# Values estimated by a neural network

Pd with H in solid solution (700 K); ML-r2SCAN; free energy of grain boundary segregation -0.11 eV
Tc in Cu at 550 K; ML-r2SCAN; free energy of grain boundary segregation -0.30 eV
Ni with Te in solid solution (700 K); ML-r2SCAN; free energy of grain boundary segregation -0.92 eV
S in Al at 750 K; ML-r2SCAN; free energy of grain boundary segregation -1.03 eV